{"compound": "La3Au3Pd2Ga", "space_group": "P-62m", "method": "ML-r2SCAN", "plasma energy ħω_p [eV]": 3.42}
{"compound": "FrAg4Cl7", "space_group": "Immm", "method": "ML-r²SCAN+rVV10", "plasma energy ħω_p [eV]": 2.30}
{"compound": "orthorhombic La₂Rh₅Cu₅", "space_group": "Pmmm", "method": "ML-r2SCAN", "plasma energy ħω_p [eV]": 3.62}
{"compound": "trigonal Y₇Mg₂Si₁₇", "space_group": "P-3m1", "method": "ML-r2SCAN", "plasma energy ħω_p [eV]": 3.22}
{"compound": "monoclinic Pd₈Pt₂Ag", "space_group": "C2/m", "method": "ML-r2SCAN", "plasma energy ħω_p [eV]": 4.42}
{"compound": "triclinic Ca₂La₂Zn₁₅Cu₆Ni₂", "space_group": "P1", "method": "ML-r2SCAN", "plasma energy ħω_p [eV]": 3.62}
{"compound": "orthorhombic Au₂GaAl₆", "space_group": "Immm", "method": "ML-r2SCAN", "plasma energy ħω_p [eV]": 5.79}
{"compound": "monoclinic Pt₄Se₅O₅", "space_group": "P2₁/m", "method": "ML-r2SCAN", "plasma energy ħω_p [eV]": 1.61}
{"compound": "rhombohedral Ca₆PtLaAu₂", "space_group": "R3", "method": "ML-r2SCAN", "plasma energy ħω_p [eV]": 1.95}
{"compound": "hexagonal Cs₂La₃Si₇", "space_group": "P-62m", "method": "ML-r2SCAN", "plasma energy ħω_p [eV]": 2.28}
{"compound": "CaFeIrGe2", "space_group": "I-4m2", "method": "ML-r2SCAN", "plasma energy ħω_p [eV]": 2.07}
{"compound": "monoclinic CaTi₃BRu₄", "space_group": "P2₁/m", "method": "ML-r2SCAN", "plasma energy ħω_p [eV]": 2.78}